Surrogate-model predictions for known or invented materials (not calculations).

Compound  Space group  System  Functional  Remark  Result
ordered Ca3Sb0.5As1.5  Cmc21  (110) surface plane, from the bulk band edges  ML-DFT (r2SCAN)  -  ionization energy 3.5 eV
amorphous In0.72Sn0.23Zn0.05Ox  -  -  ML-DFT (r2SCAN)  a learned potential made the glass  static k value 16
thallium beryllium chloride Tl2BeCl4  P21/m  -  ML-r2SCAN+rVV10  -  m_e* 0.6 m_e
rubidium thallium bromide RbTl3Br4  Cmmm  -  ML-r2SCAN+rVV10  -  m_e* 0.4 m_e
lithium nickel chloride Li2NiCl6  C2/m  -  ML-r2SCAN+U  -  bulk modulus B_0 17 GPa
potassium yttrium cadmium telluride KYCd2Te4  P-3m1  -  ML-r2SCAN+rVV10  -  predicted electronic band gap 1.5 eV
CsFeUSe3  Cmcm  (001) surface  ML-r2SCAN+rVV10  -  work function φ 3.4 eV
monolayer ZrNCl/Pd(111) interface  -  -  ML-r2SCAN+rVV10 with HSE06 band edges  this method failed a lab check  Schottky barrier to the conduction band 0.3 eV
a-BeCaO2/GaN gate stack  -  -  ML-r2SCAN with hybrid band edges  a learned potential made the glass; this method failed a lab check  ΔE_c (barrier for electrons) 1.7 eV
amorphous Sr38Si27Mo20Al15 oxynitride with 41% N  -  -  ML-r2SCAN with HSE06's shift  a learned potential made the glass; this method failed a lab check  predicted optical band gap E_g from the Tauc plot 3.6 eV
monolayer PtSe2/AuIn2(111) interface  -  -  ML-r2SCAN+rVV10 with HSE06 band edges  this method failed a lab check  Schottky barrier to the conduction band 0.8 eV
BCoFeGe2  P4/nmm  -  ML-DFT (r2SCAN)  -  shear modulus μ 88 GPa